RbAs3O8 [P3m1] / ML-r²SCAN / electronic permittivity by r2SCAN 3.03
sodium rhenium fluoride NaReF6 [P4_2/mcm, No. 132] / ML-r²SCAN0 / electronic permittivity 1.99
NaGdGeO4 [Pnma] / ML-r²SCAN and r²SCAN+rVV10 / electronic permittivity 3.15
Ge1 Te4 Tl2 [I-4, No. 82] / ML-r²SCAN and r²SCAN+rVV10 / electronic permittivity 13.7